Surrogate-model predictions

## monoclinic zirconium(IV) oxide (space group No. 14), B_Zr-Ni_i
surrogate HSE06 results
binding energy of the complex ((B_Zr–Ni_i)^3- formed from B_Zr^2- + Ni_i^-, > 0 is attractive): 1.73 eV

## wurtzite AlN (space group P63mc), B on Al's site next to interstitial Ni
ML-predicted HSE06 results
binding energy of the complex (Fermi level in the middle of the gap, > 0 is attractive): 0.73 eV

## rutile germanium(IV) oxide, F_O-Cl_i
ML-HSE06 results
binding energy of the complex (neutral pair from neutral constituents, > 0 is attractive): 2.59 eV

## diamond cubic Si (space group Fd-3m), Bi on Si's site next to F on Si's site
surrogate HSE06 results
binding energy of the complex (neutral pair from neutral constituents, > 0 is attractive): 2.02 eV

## zincblende Si0.5Ge0.5, Sb_Ge-Sc_Ge, an ordered alloy
ML-estimated HSE06 results
binding energy of the complex (neutral pair from neutral constituents, > 0 is attractive): 1.42 eV

## wurtzite BeO (space group P63mc), vacancy of O next to interstitial Cu
ML-HSE06 results
binding energy of the complex (neutral pair from neutral constituents, > 0 is attractive): 2.99 eV

## gallium monoarsenide, B_Ga-Ba_Ga
estimated HSE06 results
binding energy of the complex ((B_Ga–Ba_Ga)^- formed from B_Ga^0 + Ba_Ga^-, > 0 is attractive): 0.42 eV

## HfO2 (space group Pca21), vacancy of O next to interstitial Co
surrogate HSE06 results
binding energy of the complex (neutral pair from neutral constituents, > 0 is attractive): 0.99 eV